Estimated by a model fitted to DFT

{"formula": "C", "sg": "Fd-3m", "case": "interstitial Cu next to interstitial vanadium (V, which isn't a vacancy)", "xc": "ML-estimated DFT-HSE06", "remark": "shallow levels aren't counted", "charge-state transition level (0/1−) under the CBM [eV]": 0.39}
{"formula": "m-hafnium(IV) oxide", "case": "beryllium–vacancy defect pair (Be(Hf)–V(O))", "xc": "estimated DFT-HSE06", "remark": "shallow levels aren't counted", "charge-state transition level (0/1−) under the CBM [eV]": 1.05}
{"formula": "aluminium nitride", "case": "silver–indium defect pair (Ag(Al)–In(Al))", "xc": "estimated DFT-HSE06", "remark": "shallow levels aren't counted", "charge-state transition level (1+/0) under the CBM [eV]": 5.24}
{"formula": "bixbyite diindium trioxide", "case": "silicon–iron defect pair (Si(In)–Fe(i))", "xc": "ML-estimated DFT-HSE06", "remark": "shallow levels aren't counted", "charge-state transition level (2+/1+) under the CBM [eV]": 0.28}
{"formula": "hafnium(IV) silicate", "sg": "#141", "case": "aluminum–phosphorus defect pair (Al(Hf)–P(O))", "xc": "estimated DFT-HSE06", "remark": "shallow levels aren't counted", "charge-state transition level (1−/2−) under the CBM [eV]": 3.54}
{"formula": "3C-SiC", "sg": "F-43m", "case": "Ti on Si's site next to interstitial Cr", "xc": "ML-predicted DFT-HSE06", "remark": "shallow levels aren't counted", "charge-state transition level (3+/2+) under the CBM [eV]": 2.07}
{"formula": "indium gallium zinc oxide", "sg": "#10", "case": "beryllium–tungsten defect pair (Be(Zn)–W(Zn)), ordered alloy", "xc": "ML-predicted DFT-HSE06", "remark": "shallow levels aren't counted", "charge-state transition level (4+/3+) under the CBM [eV]": 1.37}
{"formula": "zinc-blende InP", "sg": "F-43m", "case": "F on P's site next to interstitial Ni", "xc": "estimated DFT-HSE06", "remark": "shallow levels aren't counted", "charge-state transition level (2+/0) under the CBM [eV]": 0.47}
{"formula": "C-type scandium sesquioxide", "case": "boron–gallium defect pair (B(Sc)–Ga(Sc))", "xc": "estimated DFT-HSE06", "remark": "shallow levels aren't counted", "charge-state transition level (2+/1+) under the CBM [eV]": 5.22}
{"formula": "gallium mononitride", "case": "hydrogen–nickel defect pair (H(i)–Ni(i))", "xc": "ML-DFT-HSE06", "remark": "shallow levels aren't counted", "charge-state transition level (1+/1−) under the CBM [eV]": 0.38}
{"formula": "m-zirconium(IV) oxide", "case": "beryllium–yttrium defect pair (Be(Zr)–Y(Zr))", "xc": "ML-estimated DFT-HSE06", "remark": "shallow levels aren't counted", "charge-state transition level (0/1−) under the CBM [eV]": 4.19}
{"formula": "corundum (aluminum(III) oxide)", "case": "calcium–aluminum defect pair (Ca(Al)–Al(i))", "xc": "ML-DFT-HSE06", "remark": "shallow levels aren't counted", "charge-state transition level (0/2−) under the CBM [eV]": 0.15}
{"formula": "gallium monoarsenide", "case": "iron–iron defect pair (Fe(i)–Fe(i))", "xc": "ML-estimated DFT-HSE06", "remark": "shallow levels aren't counted", "charge-state transition level (2+/1+) under the CBM [eV]": 0.86}
{"formula": "sinoite (disilicon dinitride oxide)", "case": "complex formed by copper at an interstitial site and vanadium at an interstitial site", "xc": "surrogate DFT-HSE06", "remark": "shallow levels aren't counted", "charge-state transition level (0/1−) under the CBM [eV]": 1.4}